Rough figures, taken from calculations and perturbed at random.

This section concerns a pair made of a Mg substitutional on B and a B antisite on the N site in hexagonal boron nitride, whose binding energy (B_{N}^{0} + Mg_{B}^{+1} -> (B_{N}–Mg_{B})^{+1}, positive = bound) in approximate r²SCAN is 4.59 eV.
We report the approximate r²SCAN binding energy (Sc_{Ga}^{0} + F_{i}^{+1} -> (Sc_{Ga}–F_{i})^{+1}, positive = bound) for a pair made of a F interstitial defect and a Sc substitutional on Ga in gallium nitride (remark: Sc_Ga–F_i(+1) can rearrange into a lower defect; Sc_Ga–F_i can rearrange into a lower defect; the host may rearrange around Sc_Ga–F_i(+1); F_i can rearrange into a lower defect) as 0.19 eV.
The predicted binding energy (Mg_{Zn}^{0} + N_{O}^{0} -> (Mg_{Zn}–N_{O})^{0}, positive = bound) for a pair made of a N substitutional on O and a Mg substitutional on Zn in zinc oxide, using approximate HSE06, is 0.38 eV.
The binding energy (Fermi energy at the valence band edge, positive = bound) for Sn on Si's site next to interstitial Na in diamond cubic Si (Fd-3m), according to approximate HSE06, is 0.27 eV.
For the binding energy (N_{O}^{0} + Y_{La}^{0} -> (N_{O}–Y_{La})^{0}, positive = bound) for a pair made of an Y substitutional on La and a N substitutional on O in hexagonal lanthanum oxide (#164), the approximate HSE06 value is about -0.19 eV.
